Q: What does ML-r²SCAN give for Mg2AlSn2P5 (space group P1)?
A: The bulk elastic modulus is 67 GPa.

Q: What does ML-r²SCAN give for Nd2Mo3O12 (space group Pbcn)?
A: The bulk elastic modulus is 30.9 GPa.